Estimated by a model fitted to DFT

formula  method  remark  work of separation [J/m²]
hexagonal Ho (0001) deposited on rhombohedral KLaO2 (0001)  ML-predicted r2SCAN+rVV10  this method failed a lab check: work of separation  0.6
cubic Sr3SnO (100) deposited on TaN (10-11) (P-62m)  ML-predicted r2SCAN+rVV10  -  2.03
P4/nmm HfSiS(001) on I4/mcm CuAl2(110)  ML-predicted r2SCAN+rVV10  -  0.61
hexagonal Ru7B3 (10-10) deposited on hexagonal CdSe (11-20)  ML-predicted r2SCAN+rVV10  this method failed a lab check: work of separation  1.79